Calculated results with some random noise added

| compound | symmetry | case | theory | remark | result |
|---|---|---|---|---|---|
| 4H-SiC | - | scandium substituting for silicon paired with oxygen substituting for carbon | approximate HSE06 hybrid DFT | - | (-/0) acceptor level above the valence band 2.73 eV |
| wurtzite GaN | P63mc | Ge on Ga's site next to Sn on Ga's site | approximate HSE06 hybrid DFT | at or just beyond a band edge in HSE06 | (0/2+) transition level above the valence band 3.19 eV |